Within ML-r2SCAN, Ag3Sc3ZrTe8 (I4/m) is found to have a shear modulus of 19.1 GPa.
FeGeS2 (P-4) was studied in ML-r2SCAN+rVV10, where its shear modulus equals 21.9 GPa.